Estimated by a model fitted to DFT

At the estimated HSE06 level, a complex of an interstitial Mn atom and interstitial C at nearest-neighbour separation in diamond cubic Si [Fd-3m] (remark: shallow levels aren't counted) shows a ε(+1/0) referenced to the valence band edge of 0.84 eV.
According to surrogate r2SCAN, As(i), q = 0 in bulk 2H-WS2 has a diffusion barrier of 0.78 eV.
According to ML-predicted HSE06, substitutional Si on the Hf sublattice beside Sc substituting for Hf in monoclinic HfO2 has a fixed-charge binding energy (q = -3) of -0.19 eV.
At the ML-estimated HSE06 level, As replacing an In atom next to Sc on the In site in zinc-blende InP (remark: shallow levels aren't counted) shows a thermodynamic charge transition level (+2/+1) from the valence band of 0.6 eV.
According to ML-predicted HSE06, the nearest-neighbour configuration of the V_O defect and interstitial Ga in β-Ga2O3 (remark: shallow levels aren't counted) has a transition level for +1/-1 relative to the VBM of 4.18 eV.
According to surrogate HSE06, the nearest-neighbour configuration of P substituting for N and substitutional Na on the Ga site in wurtzite GaN [P63mc] has an energy gain upon Na_Ga(-2) + P_N(0) → Na_Ga–P_N(-2) of -0.22 eV.
At the ML-HSE06 level, the 1NN complex of a single O vacancy with substitutional Sb on the La site in hexagonal La2O3 shows a binding energy (positive if they attract) (Sb_La(-2) + v_O(+1) → Sb_La–v_O(-1)) of 1.2 eV.
According to ML-estimated HSE06, a potassium atom at an interstitial site beside aluminum at a molybdenum site in bulk 2H-MoS2 (remark: shallow levels aren't counted) has a transition level above valence band (0/-1) of 0.19 eV.
According to estimated HSE06, a nearest-neighbor pair of substitutional strontium on the gallium sublattice and phosphorus in place of one arsenic atom in zinc-blende GaAs [F-43m] has a binding energy of the pair in charge state -1 of 0.21 eV.
According to surrogate HSE06, a nearest-neighbor pair of tin replacing a germanium atom and a Si_O substitution in rutile GeO2 [P42/mnm] (remark: shallow levels aren't counted) has a transition level above valence band (+6/+4) of 0.76 eV.
At the ML-predicted HSE06 level, the +2 state of interstitially diffusing Pt in Si3N4 [P63/m] (β-phase) shows an activation energy for migration of 0.72 eV.
According to surrogate HSE06, the C_Zn-Sb_Zn pair in ZnTe [F-43m] (remark: shallow levels aren't counted) has a +1/0 thermodynamic level (from VBM) of 1.26 eV.